{"formula": "InPCl₄ homobilayer", "xc": "ML-r²SCAN+rVV10", "remark": "this method failed a lab check", "work of separation [J/m²]": 0.188}
{"formula": "RuSb on GaN(0001)", "xc": "ML-r2SCAN meta-GGA", "interface energy [J/m²]": 1.66}
{"formula": "vanadium boride (VB₃)", "sg": "Pmc2₁", "xc": "ML-r2SCAN meta-GGA", "estimated band gap [eV]": 0.00}
{"formula": "AlSb₀.₄₃₇₅As₀.₅₆₂₅/In₀.₉₃₇₅Ga₀.₀₆₂₅As₀.₅P₀.₅ interface, coherently strained to (001)-oriented GaSb", "xc": "ML-HSE06 + spin-orbit coupling", "remark": "this method failed a lab check", "hole barrier from the first layer into the second [eV]": 0.11}
{"formula": "barium nickel palladium arsenide (BaNiPdAs₂)", "sg": "P4/nmm", "xc": "ML-HSE06 hybrid DFT", "estimated band gap [eV]": 0.00}
{"formula": "Y8Pt3AsS4", "sg": "R-3m", "xc": "ML-r2SCAN meta-GGA", "formation energy [eV/atom]": -1.80}
{"formula": "RuAs4HgSn", "sg": "Cmmm", "case": "(171) surface", "xc": "ML-DFT-LDA", "work function [eV]": 4.73}
{"formula": "Ba₂Ca₂Sn₃Ge₂₁Te₂₈", "sg": "C2/c", "xc": "ML-r²SCAN+rVV10", "formation energy [eV/atom]": -0.32}